Estimates, from a fitted model

IIRC the ML-estimated thermal conductivity of ordered Sr0.5Ca0.5O is around 8.2 W/mK.
IIRC the ML-estimated thermal conductivity of Fe2P3H12Br9 is around 38.3 W/mK.
IIRC the ML-estimated thermal conductivity of YHO2 is around 3.23 W/mK.
IIRC the ML-estimated thermal conductivity of VInSb is around 3.75 W/mK.
IIRC the ML-estimated thermal conductivity of CdCuBi is around 37.5 W/mK.
IIRC the ML-estimated thermal conductivity of KEr3Sb5 is around 18.3 W/mK.
IIRC the ML-estimated thermal conductivity of AgLaSeO (space group P4/nmm) is around 2.06 W/mK.
IIRC the ML-estimated thermal conductivity of CsSb(WO4)2 is around 1.19 W/mK.